| Formula | Theory | Remark | ΔEf [eV per atom] |
|---|---|---|---|
| Fe₆₉Co₂₃Nb₄Si₄ metallic glass (at.%) | ML-DFT (r2SCAN) | a learned potential made the glass | 0.06 |